Estimates, from a fitted model

Columns: ML-estimated band gap [electron-volts]; ML-estimated bulk modulus [GPa]; ML-estimated highest phonon frequency [THz]
GaAs0.4Sb0.6, 0.72 65 7.69
Nb2Ag3CuSe12, 1.10 35 8.86
KNa3FeAs2, 0.68 24 9.06
Ge0.4SSn0.6, 1.32 38 9.51
Pb0.72Sn0.28S, 0.82 44 5.10
Ba0.24Cr2.76Se4, 0.91 60 8.48
SrPd(MoO3)2, 0.62 170 22.5
CsSn0.6Pb1.4Cl5, 3.92 17 7.30
NiC2(SO)2, 2.47 24 49.1
Al2MgSe4, 3.46 44 12.9
Hf0.0005Zr0.0045Ge0.88Sb0.1Te, 0.67 34 5.47
Na2Gd1.9Sm0.1Ti3O10, 3.44 140 25.3
Ca0.3Ba1.7IrAg2Br5, 2.35 32 6.20
RbY(RuO3)2, 0.43 150 21.1
Li2BaSiS4, 4.22 45 16.8
MnN1.95Cl0.05In2O2, 1.69 140 23.4
Na5Al0.02In0.98S4, 3.07 29 10.5
AlMgPS, 3.04 72 13.4
Cu0.3Co2.7O4, 1.10 200 20.5
Na2Zn0.95Cd0.05Ge2Se6, 2.38 24 9.58
BaY3AgS6, 2.30 65 10.2
Al0.4Y0.6N, 3.11 150 22.3
BeCu2GeTe4, 0.86 57 13.8
Rb2SnBr2.35I3.65, 1.64 12 5.79